Estimates, from a fitted model

For each compound: ML-estimated formation enthalpy [eV/atom]; ML-estimated highest phonon frequency [cm⁻¹]; ML-estimated bulk modulus B [GPa]
BaRu2: 0.17, 260, 91
Sr(AsO3)2: -2.1, 750, 114
P2S3: -0.25, 560, 13.7
Cs1.84Rb0.16NaNdCl6: -2.5, 270, 19.8
Ag(CuSe)2: -0.16, 220, 66
Rb6Gd4Al2Au2O15: -2.5, 700, 79
ISm3O4: -3.5, 540, 80
Er(RbO)3: -2.3, 490, 42.8
GePd2: -0.55, 250, 158
NaYbCl4: -2.4, 280, 23.5
Ta0.99Zr0.01C0.99: -0.75, 590, 344
RbBCl4: -1.6, 750, 9.5
Nd3AlI3Br9: -1.9, 300, 18.5
Zn3GeF8: -2.5, 550, 71
CuHBrO: -0.78, 2500, 33.1
La3Al2: -0.42, 240, 48.2
MgN10Br2 (No. 105): 0.19, 2100, 14.2
Bi2Se6O21 (No. 2): -0.77, 960, 37.5
F22PbTa4: -3.2, 760, 19.7
NdO2: -3.2, 700, 156
Ti2ON2: -2.1, 770, 197
AlO8: -0.62, 1400, 15.2
P2O: -0.9, 810, 16.1
Na2ZnCl4: -1.9, 300, 22.1